Formula, Space group, System, Method, Remark, Ionisation energy [eV]
K₂Cu₂NpS₄(001) surface, "C2/m, no. 12", -, ML-r2SCAN+D4, -, 1.86
CuBe₂InTe₄(102) surface, "I4̄2m, no. 121", -, ML-r2SCAN+rVV10, -, 5.09
Hg₃As₄O₁₂I₂(001) surface, "P1̄, no. 2", -, ML-r2SCAN+rVV10, -, 6.97
Sc₃Ge₆SbTe₁₂(001) surface, "P1̄, no. 2", -, ML-r2SCAN+rVV10, -, 5.00
ScAs₃S₆(213̄1) surface, "P6₃, no. 173", -, ML-r2SCAN+rVV10, -, 5.74
Ge₂N₃H(0001) surface, "P3̄, no. 147", -, ML-r2SCAN meta-GGA, -, 5.55
BiGaGe₆O₁₆(013) surface, "Pmmn, no. 59", -, ML-r2SCAN meta-GGA, -, 7.65
Na₂SrSnO₄(010) surface, "Pc, no. 7", -, ML-r2SCAN meta-GGA, -, 4.66
Tl₂SbF₇(111) surface, "P1̄, no. 2", -, ML-r2SCAN+rVV10, -, 7.76
Al₂SbAs(110) surface, "P4̄m2, no. 115", -, ML-r2SCAN+rVV10, -, 5.25
Ni₃MgSi₂O₈(311̄) surface, "Cm, no. 8", -, ML-r2SCAN meta-GGA, -, 5.87
CsMnF₃(202̄1) surface, "P6̄m2, no. 187", -, ML-r2SCAN+rVV10, -, 4.02
MgY₂Te₄(101̄) surface, "P2/m, no. 10", -, ML-r2SCAN meta-GGA, -, 5.29
FeAl2Se4, P-3m1, (0001) surface, ML-r2SCAN+rVV10, -, 4.24
PbTiO₃(100) surface, "Amm2, no. 38", -, ML-r2SCAN meta-GGA, -, 5.57
SrErFe₃SiO₃N₄(112̄0) surface, "P6₃mc, no. 186", -, ML-r2SCAN meta-GGA, 4f levels left out, 4.54